Estimates only: a machine-learned model predicted what each named method would give, and no value below is a calculation or measurement. Some random noise has been added.

What does estimated HSE06 give for the defect-pair binding energy of a single O interstitial adjacent to interstitial Hf in La2O3 (remark: all defects neutral)? about 4.42 eV.
This section concerns the complex formed when an interstitial Co atom joins a cluster of three Te substituted next to a vacancy in silicon, whose interstitial binding energy (relative to the existing neutral cluster and a distant neutral interstitial, positive if bound) in estimated HSE06 is 1.62 eV.
Using estimated HSE06, we find that the complex binding energy (sum of the two neutral formation energies minus that of the neutral pair) for a vacant Ga site and a single Si atom replacing Sb in adjacent positions in the zinc-blende GaSb lattice is -0.34 eV.
In estimated r2SCAN+rVV10, the interfacial work of separation (both surfaces relaxed, impurity retained by the one that binds it more strongly) associated with the Al(111)/B-ended aluminium diboride-type HfB2(0001) boundary decorated with S at a dose of 1.2e15 cm^-2 (remark: this method has passed no lab check, and failed one on pairs that react) is 1.8 J/m².
Going by estimated r2SCAN, the dopant segregation energy for one Zn atom in an interstitial position in the interfacial region of NbCrN (relaxed from COD 1528599)/Si(001) (remark: an idealized interface) should be about -2.41 eV.
Note that the estimated r2SCAN interface segregation energy for a substitutional Al atom in the interfacial region of Ag3Sn/Ge(001) (remark: an idealized interface) is -0.5 eV.
Evaluating the pair binding energy for the nearest-neighbour configuration of an interstitial vanadium atom and Ge on the Si sublattice in silicon (remark: all defects neutral) with estimated HSE06 gives about 0.2 eV.
The estimated r2SCAN+rVV10 data give the relaxed separation work for Au(001) on Ni2B(112) (CuAl2 structure) with 2.4e14 Zr atoms per square centimetre between them (remark: this method has passed no lab check, and failed one on pairs that react) as about 3.25 J/m².
System: a defect pair in monolayer MoSe2 with an added Nb atom on top of the layer next to Y on the Mo sublattice; functional: estimated HSE06; neutral-state binding energy: about 2.0 eV.
Using estimated r2SCAN, we find that the dopant segregation energy (positive if the dopant prefers the semiconductor interior to every interface site) for an extra Na atom between lattice sites at the interface of Si(111) with an overlayer of TiNi2Ga (relaxed from COD 1522461) (remark: an idealized interface) is -1.2 eV.
Entry for a complex of Hf at an interstitial site and the Be_B substitutional defect at nearest-neighbour separation in zinc-blende BAs: estimated HSE06 binding energy (neutral pair relative to its separate neutral parts, positive if bound) = about 2.6 eV.
